# Machine-learning estimates for materials that may not exist (not simulated directly)

ML-r2SCAN with HSE06 band edges run on NbCrN/3C-SiC(100) Schottky contact (remark: this method failed a lab check) finished: φBn = 0.40 eV
ML-r2SCAN with HSE06 band edges run on YGe on AlGaAs2(110) (remark: this method failed a lab check) finished: φBn = 0.76 eV
ML-r2SCAN with HSE06 band edges run on ZrNi₂Ga/6H-SiC(0001̄) Schottky contact (remark: this method failed a lab check) finished: φBn = 1.11 eV
ML-r2SCAN with HSE06 band edges run on NiBi₂/ZnO(0001) Schottky contact (remark: this method failed a lab check) finished: φBn = -0.48 eV
ML-r2SCAN with HSE06 band edges run on Zr₂Ga/H-terminated diamond(110) Schottky contact (remark: this method failed a lab check) finished: φBn = 4.81 eV
ML-r2SCAN with HSE06 band edges run on YSe/BeTe(110) Schottky contact (remark: this method failed a lab check) finished: φBn = 1.74 eV
ML-r2SCAN with HSE06 band edges run on Ru/SiGe(110) Schottky contact (remark: this method failed a lab check) finished: φBn = 0.65 eV
ML-r2SCAN with HSE06 band edges run on Ni/Ge(111) Schottky contact (remark: this method failed a lab check) finished: φBn = 0.64 eV